Estimates, from a fitted model

# ML-estimated band gap [eV]; ML-estimated fusion temperature [kelvin]; ML-estimated bulk modulus [GPa]; ML-estimated highest phonon frequency ω_max [cm-1]
Co0.32Zn0.68Se is 1.94 1409 57 250
Cu2ZnSi0.05Ge0.95Se4 (I-42m, no. 121) is 1.33 1128 69 326
Cs2ZnSn3S8 is 2.77 1018 22 405
Cs2InLiBr6 (Fm-3m) is 3.77 805 17 239
Si0.046Ge0.945Sn0.0087Mn0.0003 (Fd-3m) is 0.70 980 73 379
CsCuI3 is 1.45 706 13 164
Ba3Nd3(Cu3O7)2 is 1.71 1687 110 577
Cs2Al2MoS5O4 is 2.39 943 20 972